Estimated by a model fitted to DFT

ML-estimated HSE06 run on 4H-SiC in P63mc, S on Si's site next to interstitial vanadium (V, which isn't a vacancy) finished: pairing energy (energy released on pairing) for S(Si)^{+} + vanadium(i)^{0} ⇌ (S(Si)–vanadium(i))^{+} = 1.74 eV
surrogate HSE06 run on polar orthorhombic HfO2, F_i-Li_i complex finished: pair binding energy for a Fermi level at the host's own trapped hole's level = -0.09 eV
ML-predicted HSE06 run on wurtzite GaN in P63mc, Mn_i defect immediately neighbouring the Se_N substitutional defect finished: binding energy (Fermi level at the valence band's top) = -1.65 eV